Approximate values: calculated results with some random noise added.

The approximate DFT-HSE06 value of the binding energy for Fermi energy at mid-gap (isolated defects minus complex) for Sc on Ga's site next to Sc on Ga's site in wurtzite GaN (P63mc) is -0.15 eV.
Note that the approximate DFT-r2SCAN energy of segregation from the silicon interior to the interface for the Si0.75Ge0.25/Si(001) heterojunction with Bi on an interfacial Ge or Si site (impurity sheet density 1.69×10¹⁴ cm⁻²) (remark: the alloy is an ordered stand-in) is about -0.04 eV.
Q: What is the approximate DFT-HSE06 partition energy E_part (in Al0.25Ga0.75N − in GaN) for Sn in place of Al or Ga at the interface of Al0.25Ga0.75N on GaN(0001) (2.85×10¹⁴ per cm²)? A: about 0.14 eV.
For Sn on In's site next to Te on As's site in CuAu-I ordered InGaAs2 (P-4m2, an ordered alloy), the binding energy for neutral pair from neutral constituents (isolated defects minus complex) at the approximate DFT-HSE06 level of theory is -0.98 eV.
The table lists the approximate DFT-r2SCAN 3D migration energy barrier Em for migration of the bromine interstitial in zinc blende ZnTe (1+ charge state) (remark: The final single points moved r2SCAN's barrier by -0.15 eV, so it depends on the k-points, or on which electronic state a run finds) as about 0.30 eV.
The entry for the 2D heterostructure MoxW1−xSe2 (x = 0.5)/hafnium disulfide (remark: this method failed a lab check: barrier for holes) records the approximate r2SCAN+rVV10 with HSE06 band edges valence band offset of HfS2 with respect to Mo0.5W0.5Se2 as -1.41 eV.
